# Predictions of a model fitted to DFT for known or invented materials (not calculations)

cubic BaF2 (110)/trigonal CaMg2N2 (0001) interface / ML-r²SCAN+rVV10 with HSE06 band edges / hole barrier from BaF2 into CaMg2N2 -5.97 eV
1L GeSe/Bi (01-12) interface / ML-r²SCAN+rVV10 / unrelaxed work of adhesion 0.44 J/m2